At the ML-r2SCAN level, the (001) Hf3O4Se2 surface [I4/mmm] shows an IP of 6.56 eV.
According to ML-r2SCAN with HSE06 band edges, a Ni3B contact on 4H-SiC(0001) (remark: this method failed a lab check) has a φ_Bn of 1.41 eV.
According to ML-r2SCAN, Al with La in solid solution (750 K) has a GB segregation free energy of -1.79 eV.
According to ML-r2SCAN+rVV10 with HSE06 band edges, SnO(001) with a Na(110) overlayer has a φ_Bn of -0.64 eV.
At the ML-r2SCAN level, a single K ↔ Sn site swap in intermetallic KSn [Cmcm] (charge: 0) shows a formation energy of a close antisite pair of 1.57 eV.
At the ML-r2SCAN+rVV10 level, a-SiBAlOx (Si:B:Al = 47:38:15) (remark: a learned potential made the glass) shows an energy of formation from the elements of -2.82 eV/atom.
At the ML-r2SCAN level, an ErAu2 contact on InAs(110) shows an interfacial energy σ of 0.32 J/m².
According to ML-HSE06 + spin-orbit coupling, the SiSn (Sn fraction 0.125)/SiGe (Ge fraction 0.1875) interface, strained to Ge (001) (remark: this method failed a lab check) has a valence band step from Si0.8125Ge0.1875 to Si0.875Sn0.125 of 0.03 eV.
At the ML model of a dielectric-dependent hybrid + spin-orbit coupling level, the BaTiO3/Ba0.5Ca0.5TiO3 interface, strained to K0.5Ag0.5NbO3 (001) (remark: this method failed a lab check) shows a conduction band step from BaTiO3 to Ba0.5Ca0.5TiO3 of 0.06 eV.
According to ML-r2SCAN+rVV10, trigonal Ta2N(0001) grown on monoclinic HgCdO2(100) (remark: this method failed a lab check) has a work per unit area to separate the interface into two free surfaces of 4.87 J/m².
According to ML-r2SCAN+rVV10, the (10-11) dimagnesium stannide surface [P-3m1] has a work function φ of 3.53 eV.
At the ML-r2SCAN with HSE06's shift level, a-TaSrOx (Ta:Sr = 64:36) (remark: a learned potential made the glass; this method failed a lab check) shows a predicted E_g (Tauc) of 5.00 eV.